Values estimated by a neural network for known or invented materials:

Within ML-RPBE, a Ta3Pd2Pt2(201) slab (space group Cmmm, #65) is found to have a H adsorption energy (RPBE) of -0.61 eV.

A v_Au⁰ center in BiP2Pb2Au2O13 (space group I-4m2, #119) (under gold-rich conditions) was studied in ML-r²SCAN, where its defect formation energy equals 2.41 eV.

Within ML-HSE06, a Cr_As center in FeSi4As4 (space group P1, #1) (remark: further charges may be stable) is found to have an E(0/−) - E_VBM of 1.03 eV.

a Sc4SnTe3(121) slab (space group P2/c, #13) was studied in ML-r²SCAN+rVV10, where its surface energy equals 0.66 J/m^2.

crystalline V3YN4 on top of amorphous Al2O3 was studied in ML-r²SCAN (remark: a learned potential made the glass), where its unrelaxed work of separation equals 1.49 J/m^2.

Rb2SbCl3F2 (space group P212121, #19) was studied in ML-r²SCAN, where its bulk modulus equals 13.7 GPa.

Within ML-r²SCAN+rVV10, dilute-limit Al incorporation in C (space group R-3m, #166) is found to have a solution energy referenced to the solute's elemental chemical potential of 5.92 eV.

Within ML-r²SCAN+rVV10, monolayer MoTe2 on Zr(10-10) is found to have an unrelaxed work of separation W_sep of 1.80 J/m^2.

the KTaxNb1−xO3 (x = 0.25)/PbHfxTi1−xO3 (x = 0.75) heterojunction grown on LaScO3(001) was studied in an ML model of a dielectric-dependent hybrid with spin–orbit coupling (remark: this method failed a lab check), where its valence band discontinuity ΔEv (positive if higher in the first layer) equals -0.73 eV.

a Th2Ti2Ga2In5(001) slab (space group P2/m, #10) was studied in ML-RPBE, where its N adsorption energy (RPBE) equals -1.13 eV.

Within ML-HSE06, the (0001) surface of BaHfV2O8 (space group P-3m1) (from the bulk band edges) is found to have an ionization energy of 6.57 eV.

Within ML-r²SCAN, dilute-limit Sb incorporation in V (space group I-43m, #217) is found to have a solution energy referenced to the solute's elemental chemical potential of -0.96 eV.

KCr2Mo5S2O17 (space group C2/m, #12) was studied in ML-r²SCAN+U and HSE06, where its electronic contribution to the dielectric constant equals 4.26.

Within ML-r²SCAN with HSE06 band edges, a v_Sr center in Sr2SiO4 (space group Pnma, #62) (at the chemical potential limit most favorable to the defect) (remark: further charges may be stable) is found to have a defect formation energy at mid-gap of 1.08 eV.

RbLiCeO3 (space group P21/m, #11) was studied in ML-r²SCAN, where its hole mass equals 5.9 m₀.

Within ML-HSE06, SrCa5La6Zr10C8N14 (space group P3m1, #156) is found to have a predicted bandgap of 0.00 eV.